1. MgRh on Si(110): ML-r2SCAN with HSE06 band edges (remark: this method failed a lab check) n-type Schottky barrier 0.58 eV
2. interface between RhGa and GaN(000-1): ML-r2SCAN with HSE06 band edges (remark: this method failed a lab check) n-type Schottky barrier 1.37 eV
3. TaPd2 on ZnSe(001): ML-r2SCAN with HSE06 band edges (remark: this method failed a lab check) n-type Schottky barrier 1.21 eV
4. TiN on Si(001): ML-r2SCAN with HSE06 band edges (remark: this method failed a lab check) n-type Schottky barrier 0.59 eV
5. ZrZn on AlN(000-1): ML-r2SCAN with HSE06 band edges (remark: this method failed a lab check) n-type Schottky barrier 1.95 eV
6. interface between OsO2 and 4H-SiC(0001): ML-r2SCAN with HSE06 band edges (remark: this method failed a lab check) n-type Schottky barrier 1.75 eV
7. interface between MoN and Si(110): ML-r2SCAN with HSE06 band edges (remark: this method failed a lab check) n-type Schottky barrier 0.39 eV
8. interface between LaPd5 and 6H-SiC(000-1): ML-r2SCAN with HSE06 band edges (remark: this method failed a lab check) n-type Schottky barrier 1.09 eV
9. interface between Hf5Ga3 and InAlP2(001): ML-r2SCAN with HSE06 band edges (remark: this method failed a lab check) n-type Schottky barrier 1.00 eV
10. interface between V5Si3 and 4H-SiC(0001): ML-r2SCAN with HSE06 band edges (remark: this method failed a lab check) n-type Schottky barrier 1.25 eV
11. interface between Lu5Si3 and AlAs(001): ML-r2SCAN with HSE06 band edges (remark: this method failed a lab check) n-type Schottky barrier 0.48 eV
12. interface between Pd3Pb and β-Ga2O3(001): ML-r2SCAN with HSE06 band edges (remark: this method failed a lab check) n-type Schottky barrier 1.17 eV